Estimated by a model fitted to DFT

* monoclinic hafnium(IV) oxide, V_Hf-V_Hf associate: ML-HSE06 binding energy (V_Hf[-1] + V_Hf[-1] → (V_Hf–V_Hf)[-2], energy cost of separating the pair) 1.62 eV